Neither calculated nor measured, every value below is a machine-learned model's estimate of what the named method would find. Some random noise has been added.

The ML-estimated DFT-r2SCAN prediction for the interfacial dopant segregation energy of an extra Ag atom between lattice sites where TaS₂ meets Si (001) (remark: an idealized interface) is -2.5 eV.
Entry for Ge occupying one Si site where Hf₅Ge₃ meets Si (110) (remark: an idealized interface): ML-estimated DFT-r2SCAN interfacial segregation energy = -0.30 eV.
Property: segregation energy; system: an interface between Al (fcc) and Si (110) containing substitutional Mg on the Si site (remark: an idealized interface); ML-estimated DFT-r2SCAN value: -2.3 eV.
What does ML-estimated DFT-r2SCAN give for the interface segregation energy of the Ta_i defect at the interface that SiGe (001) forms with Ca₅Ge₃ (remark: an idealized interface)? -1.2 eV.
With exchange and correlation described by ML-estimated DFT-r2SCAN, the dopant segregation energy (positive if the dopant prefers the semiconductor interior to every interface site) for the Ni₂Si/Ge (110) interface with an interstitial Ni atom (remark: an idealized interface) is -1.6 eV.
For the bulk-to-interface transfer energy (dopant energy at the best interface site minus that in the semiconductor) of Li at an interstitial site located at the Si (001)/W boundary (remark: an idealized interface), ML-estimated DFT-r2SCAN yields -0.60 eV.
If you need the segregation energy for one In atom in place of a host Si atom at the interface of Lu₃Si₅ on Si (111) (remark: an idealized interface), ML-estimated DFT-r2SCAN gives -1.4 eV.
Here the interfacial segregation energy (energy at the preferred interface site, taking the semiconductor interior as zero) for Te on a host lattice site at the plane of contact between LaGe (relaxed from COD 7222537) and Ge (110) (remark: an idealized interface) is given by ML-estimated DFT-r2SCAN as -2.7 eV.
For a substitutional Sn atom at the plane of contact between Sn and Si (110) (remark: an idealized interface), the interfacial dopant segregation energy at the ML-estimated DFT-r2SCAN level of theory is about -0.4 eV.
Within ML-estimated DFT-r2SCAN, the bulk-to-interface segregation energy for the S-on-Si substitution where VSi₂ (CrSi2 type) meets SiGe (001) (remark: an idealized interface) comes to about -3.0 eV.
Estimated segregation energy (minimum dopant energy over interface sites minus its energy within the semiconductor) for Mg occupying one Ge site at the Ge (001) face beneath a layer of NiSi (MnP type) (remark: an idealized interface) (ML-estimated DFT-r2SCAN): -1.67 eV.
With ML-estimated DFT-r2SCAN, the dopant segregation energy (best interface site relative to the semiconductor interior, negative if the interface is preferred) for the HfN/SiGe (110) interface with the Na_i defect (remark: an idealized interface) is -1.54 eV.
For a single Si atom replacing Ge sitting between the SiO₂ film and the Ge (001) surface (remark: an idealized interface; a learned potential made the glass), the best-site segregation energy (interface minus semiconductor interior) expected from ML-estimated DFT-r2SCAN is about -1.84 eV.
Turning to PtGe₂ on Ge (111) with a single H interstitial at the interface (remark: an idealized interface), the ML-estimated DFT-r2SCAN interfacial dopant segregation energy amounts to about -1.1 eV.
